Neural-network predictions

formula	space group	theory	average sound speed v_avg [km/s]
AcInO₃ (actinium indium oxide)	P6₃cm	ML-r²SCAN	2.84